compound & symmetry & case & theory & remark & result \\
\hline
MoB$_{2}$ (01$\bar{1}$2) with a Na (110) overlayer & - & - & ML-r²SCAN+rVV10 & this method failed a lab check & W$_{sep}$ 1.61 J m-2 \\
amorphous Ta58Zr23La19 oxide & - & - & ML-r2SCAN & a learned potential made the glass & static dielectric constant 20.9 \\
LaNb$_{7}$O$_{19}$ & P321 & Nb self-interstitial, in the growth that favours it most & ML-r²SCAN with HSE06 band edges & further charges may be stable & E$_{form}$ (E$_{F}$ at midgap) -2.72 eV \\
a-Al$_{2}$O$_{3}$–crystalline Hf$_{3}$WN$_{4}$ interface & - & - & ML-r2SCAN & a learned potential made the glass; this method failed a lab check & eWF 4.87 eV \\
a-Cu$_{51}$Zr$_{49}$ & - & - & ML-r2SCAN & a learned potential made the glass & volumetric mass density 7.41 g/cm3 \\
Ag$_{2}$SiSe$_{2}$S & Cmc2$_{1}$ & - & ML-r2SCAN & - & m$_{e}$* 0.192 m_0 \\
In$_{2}$SiS & I$\bar{4}$2d & neutral vacant In site, In-rich & ML-r²SCAN+rVV10 & - & formation enthalpy 2.45 eV \\
interface of InAs$_{0.875}$Sb$_{0.125}$ with CdS$_{0.0625}$Se$_{0.9375}$, (001) orientation, at the in-plane lattice constant of InP & - & - & ML-HSE06 + spin-orbit coupling & this method failed a lab check & valence band offset of InAs$_{0.875}$Sb$_{0.125}$ with respect to CdS$_{0.0625}$Se$_{0.9375}$ 1.06 eV \\
KNbO3/CaZr0.25Ti0.75O3 on K0.5Ag0.5NbO3(001) & - & - & an ML model of a dielectric-dependent hybrid + spin-orbit coupling & this method failed a lab check & conduction band offset of CaZr$_{0.25}$Ti$_{0.75}$O$_{3}$ with respect to KNbO$_{3}$ 0.91 eV \\
ReSiB & I4mm & (105) surface & ML-r2SCAN & - & electron work function 4.78 eV \\
AgNbO3/PbTiO3 on Ba0.5Pb0.5TiO3(001) & - & - & an ML model of a dielectric-dependent hybrid + spin-orbit coupling & this method failed a lab check & valence band offset of AgNbO$_{3}$ with respect to PbTiO$_{3}$ -0.31 eV \\
Sr$_{2}$Bi$_{6}$I$_{7}$O$_{7}$ & P$\bar{6}$ & - & ML-r2SCAN & - & elastic shear modulus 13.9 GPa \\